# Predictions of a model fitted to DFT for possibly hypothetical materials (not calculations)

We ran ML-DFT-r2SCAN on tetragonal BaZnPF (P4/nmm) and found that its orientation-averaged linear expansion coefficient α(300 K) is 15.6 ppm/°C.

When a LaPd₃ (110)/TaS₃ (10-1) junction is calculated with ML-r²SCAN+rVV10 (remark: this method failed a lab check), the work of separation W_sep is 1.48 J m-2.

We ran ML-r²SCAN on a learned potential's paths on V(Si) migration in orthorhombic NbSi₂ (Cmcm) (path: the easiest) and found that its activation energy for migration is 0.38 eV.

We ran ML-r²SCAN+rVV10 on C24H22N4O8S2 (P-1) and found that its mh is 8.8 m0.